Formula & Symmetry & System & Functional & Remark & Result \\
\hline
monoclinic BiY$_3$O$_6$ & P2$_1$/c & - & ML-DFT-r2SCAN & - & electronic permittivity 4.64 \\
a-Sn$_{0.42}$Zn$_{0.26}$In$_{0.25}$Ga$_{0.07}$O$_{1.58}$ & - & - & ML-r2SCAN+rVV10 & a learned potential made the glass & Young's modulus 115 GPa \\
triclinic InScBi$_2$Sr$_4$O$_{12}$ & P$\bar{1}$ & - & ML-r2SCAN+rVV10 & - & energy of formation -2.49 eV per atom \\
RuMgGe & P4/nmm & Ge migration by the interstitial mechanism, path: the easiest & ML-r2SCAN on a learned potential's paths & - & migration barrier 0.84 eV \\
hexagonal AlScDy$_3$Se$_7$ & P6$_3$ & - & ML-r2SCAN+rVV10 & - & energy of formation -1.88 eV per atom \\
Y (0001) bonded to Sr-terminated orthorhombic perovskite-type SrHfO$_3$ (010) & - & - & ML-r2SCAN+rVV10 & this method failed a lab check & work of separation 1.40 J/m² \\
orthorhombic NpAc$_2$O$_6$ & Pnnm & at a temperature of 300 K & ML-DFT-r2SCAN & - & isotopically pure lattice thermal conductivity 4.2 W/(m K) \\
TiAl(101) on BiOCl(001) (matlockite structure) & - & - & ML-r2SCAN+rVV10 with HSE06 band edges & - & electron barrier -0.19 eV \\
hexagonal SeH$_4$Si(C$_2$Te$_4$)$_2$·2H$_2$O & P6$_4$22 & - & ML-r2SCAN+U+rVV10 & - & hole mass 0.90 m_e \\
amorphous zirconium lithium oxynitride (Li/(Zr+Li) = 0.48, N/(N+O) = 0.5) & - & - & ML-DFT-r2SCAN & a learned potential made the glass & static dielectric constant 21.3 \\
hexagonal Ga$_3$GdO$_6$ & P6$_3$/mmc & - & ML-DFT-HSE06 & without LO-TO splitting & top optical phonon 757 cm⁻¹ \\
rhombohedral MoBi$_6$O$_{12}$ & R$\bar{3}$ & - & ML-r2SCAN, quasi-harmonic to first order & - & mean linear thermal expansion at 300 K by r2SCAN 11.1 10⁻⁶/K \\